| formula | symmetry | method | C13 [GPa] |
|---|---|---|---|
| ordered YIn₀.₈Al₀.₂ | P4/mmm | ML-r2SCAN | 55 |